Estimates for ideal, clean interfaces

surrogate r2SCAN+rVV10 run on actinium (111) [Fm-3m]/tungsten mononitride (10-12) [P-6m2] stack finished: work of separation W_sep = 3.08 J m-2
surrogate r2SCAN+rVV10 run on Pd(111) on Pd2Si(10−11) (Fe2P structure) (remark: this method has passed no lab check, and failed one on pairs that react) finished: work of separation W_sep = 3.29 J m-2
surrogate r2SCAN+rVV10 run on Pd13Te3 (111) [Fd-3m]/RbSmSe2 (0001) [R-3m] stack (remark: this method failed a lab check: work of separation) finished: work of separation W_sep = 0.62 J m-2
surrogate r2SCAN+rVV10 run on niobium (110) on a tin monoxide (001) substrate (remark: this method failed a lab check: a work of adhesion's change between two substrates) finished: work of separation W_sep = 1.45 J m-2
surrogate r2SCAN+rVV10 run on P4/mbm YB4(001) on I4/mmm In(001) finished: work of separation W_sep = 1.97 J m-2
surrogate r2SCAN+rVV10 run on indium monosulfide (101) [Pnnm]/bismuth sulfide (100) [Pnma] stack finished: work of separation W_sep = 0.35 J m-2
surrogate r2SCAN+rVV10 run on Co2FeAl (110) [Fm-3m]/Nb3Se4 (10-10) [P6_3/m] stack finished: work of separation W_sep = 1.9 J m-2
surrogate r2SCAN+rVV10 run on palladium (001) on a B-terminated ditantalum boride (001) substrate (remark: this method has passed no lab check, and failed one on pairs that react) finished: work of separation W_sep = 4.6 J m-2